Estimated by a model fitted to DFT

Interstitial Sb in charge state +1 in ZnTe (zinc-blende) was studied in surrogate r2SCAN, where its migration energy equals 0.63 eV. Within ML-predicted r2SCAN, substitutional Re on the In sublattice diffusing with a In vacancy with charge +1 in zinc-blende InP is found to have a rate-limiting migration barrier of 2.29 eV. Within surrogate HSE06, the interstitial N atom in charge state +1 in tetragonal ZrO2 is found to have a migration barrier of 1.5 eV. Interstitial B diffusion in GeO2 [P42/mnm] (rutile, charge +3) was studied in ML-predicted r2SCAN, where its migration enthalpy equals 1.04 eV. Within ML-predicted r2SCAN, Si(O) diffusing via V(O) [0] in La2O3 (hexagonal) is found to have a migration enthalpy of 2.19 eV. Mobile interstitial In [+3] in wurtzite ZnO was studied in surrogate r2SCAN, where its migration energy equals 1.09 eV. Interstitial Cl with charge -1 in germanium was studied in ML-predicted HSE06, where its migration enthalpy equals 1.15 eV. Ge_int(0) in Y3Al5O12 [Ia-3d] (garnet) was studied in estimated r2SCAN, where its energy barrier for diffusion (excluding formation) equals 0.57 eV. Substitutional F on the Co sublattice diffusing with a Co vacancy in fluorite-type CoSi2 was studied in estimated r2SCAN, where its migration barrier equals 3.3 eV. Zn_i with charge +2 in Cu2O [Pn-3m] (cuprite) was studied in ML-predicted HSE06, where its diffusion barrier equals 0.39 eV. Within ML-HSE06, the B_Al–V_Al complex in charge state -3 in AlAs (zinc-blende) is found to have a kinetic barrier to long-range diffusion of 2.25 eV. Ge_Sn–V_Sn pair carrying total charge -4 in SnO2 [P42/mnm] (rutile) was studied in ML-estimated r2SCAN, where its diffusion barrier equals 2.35 eV. Within estimated r2SCAN, Ta atom at an interstitial site, q = +3 in Si2N2O [Cmc21] (orthorhombic) is found to have a diffusion barrier of 1.17 eV. Within estimated HSE06, interstitial S [0] in SnO [P4/nmm] (tetragonal) is found to have a migration enthalpy of 0.77 eV. Within ML-r2SCAN, the +4 state of the interstitial Ge atom in Sc2O3 [Ia-3] (bixbyite) is found to have an energy barrier for diffusion (excluding formation) of 2 eV. The Te_N–V_N complex carrying total charge 0 in Si3N4 (β-phase) was studied in ML-predicted r2SCAN, where its activation energy for migration equals 5.23 eV.